Estimates, from a fitted model

For each compound: ML-estimated Debye temperature θ_D [K]; ML-estimated volume per atom [Å³]; ML-estimated bulk modulus [GPa]
TbYZr 212, 29.1, 52
Eu$_{0.8}$Sr$_{0.2}$Cu$_{1.76}$As$_2$ 239, 19.25, 62
Pb(CrO4)2 266, 14.43, 35.6
Ge$_3$IrCa 250, 19.16, 98
Nb$_{20.32}$Mo$_{0.08}$Co$_{5.7}$Si$_{3.9}$ 410, 15.90, 209
RbTi2As5 242, 22.7, 44.6
Zr$_3$Mn$_7$ 391, 15.03, 140
nickel dihydride 589, 5.85, 144
AlGa$_2$Ni$_2$ 433, 13.65, 134
CsFeMoO4Br 211, 20.8, 25.6
CrKAs$_2$ 212, 23.9, 34.2
TlCrOs2O7 336, 12.46, 148
Cl$_{0.1}$Co$_{0.9}$ 387, 12.32, 142
Ca2Cu5O6 343, 11.87, 91
CsFe$_2$Si$_3$ 290, 21.5, 45.1
Ca$_2$GeB$_4$O$_{10}$ 599, 10.13, 112
Tb$_2$B$_5$Li$_{14}$ 333, 17.73, 24.6
PrCuBi 230, 24.8, 65
V3Bi 305, 15.84, 141
TbCr$_2$Sn$_2$ 258, 20.8, 75
Cr$_{0.049}$Pr$_{0.931}$Sb$_{0.81}$Te$_{1.21}$ 212, 29.7, 61
TaNiSi 412, 13.33, 217
YTlIn 186, 25.4, 62
Ta$_5$AlGe$_2$ 327, 16.56, 204
Os$_{12}$P$_5$ (R3) 330, 13.59, 326
LaRh$_{0.1}$W$_{0.9}$Ge 229, 22.0, 93
Nb0.44Pb0.56 190, 22.4, 93
Mo4Ge3Ru 422, 14.82, 226
Al$_{0.091}$Sb$_{0.819}$S$_2$ (Pa$\bar{3}$) 208, 24.6, 21.8
Ta$_2$V$_{0.7}$Si$_{3.3}$ 475, 14.60, 198
Ni$_{0.85}$V$_2$Se$_{3.2}$Te$_{0.8}$ 243, 18.68, 67
Mn$_{1.19}$Pd$_{0.81}$ 332, 14.97, 109